Estimates, from a fitted model

Columns: ML-estimated modulus of rigidity [GPa]; ML-estimated enthalpy of formation from the elements [eV/atom]; ML-estimated thermal conductivity κ [W m⁻¹ K⁻¹]; ML-estimated atomic volume Ω [Å³]
TaCr₂PCl₈ is 12.2 -1.31 1.5 23.5
cobalt molybdenum arsenide CoMoAs (P6₃/mmc) is 83 -0.26 4.5 13.40
PrGa₃B₄O₁₂ is 65 -2.71 4.1 9.78
K9B3P6H4O26 is 21.5 -2.44 1.3 13.25
Sm₂Nb₂P₆O₂₃ is 38.3 -2.84 2.5 13.95
K5Fe4F17 is 25.7 -2.83 3.2 14.46
strontium neodymium gallium oxide SrNd₂Ga₂O₇ is 82 -3.09 2.9 12.60
iridium germanide IrGe₃ is 54 -0.11 9 17.07
NbNV (Im3̄m) is 138 -0.95 34 11.85
intermetallic Fe₂Ga₇ is 70 -0.20 4.5 16.25
manganese copper silicide MnCu₂Si is 48.0 -0.13 27 12.33
ZrN₀.₈₄₁₅P₀.₀₉₃₅ is 142 -1.86 30 12.79
intermetallic Fe₀.₈₉Ni₀.₁₁ is 68 -0.01 56 11.92
FeCN₅H₂ is 18.4 0.13 3.8 10.87
intermetallic Ti₀.₉₅₄V₀.₁₃₅Cr₁.₈₃₄₆Fe₀.₀₇₆₄ is 73 -0.05 26 13.72
LiScF₄ (lithium scandium tetrafluoride) is 37.1 -3.93 5.3 11.19
SrAs6 (P21/m) is 18.1 -0.34 1.5 25.5
intermetallic Al₂Mn₃ is 75 -0.25 15 13.62
AlBHf (Cmcm) is 134 -0.73 40 13.60
KBr₀.₉Co₀.₁ is 7.8 -1.78 1.3 35.5
intermetallic VGa₂ is 75 -0.21 5.4 15.25
intermetallic LaNi₂Sn is 28.9 -0.52 13 19.50
intermetallic Pr₂Al₄Ni₉Ru₂ is 56 -0.47 13 14.46
Si₀.₀₈₈Ge₀.₃₅₂Mg₂Bi₀.₀₁Sn₀.₅₅ is 37.8 -0.31 3.0 23.9
aluminum cadmium dysprosium oxide Al₂CdDy₂O₇ is 88 -3.32 2.7 11.43
Mg₀.₉₁₆₅Cd₀.₀₅₈₅Al₀.₁₀₂Si₀.₉₂₂O₂.₉₇₄ is 80 -3.17 4.7 10.41
cerium scandium titanium oxide Ce₂ScTiO₆ is 66 -3.73 2.9 12.91
W2Nb3 is 68 -0.06 80 17.06
Ag₂NiW₁.₉₈Mo₀.₀₂O₈ is 30.9 -1.62 1.2 12.51
cadmium silicide Cd₂Si is 33.3 0.02 7.4 21.9
Ge₀.₃₆₄₅Mn₂.₀₆₅₅Fe₀.₄₇Ca₀.₁₂Al₁.₉₈Si₃O₁₂ (Ia3̄d) is 97 -2.90 4.2 9.93
La2SrAl2O7 is 98 -3.62 3.9 12.10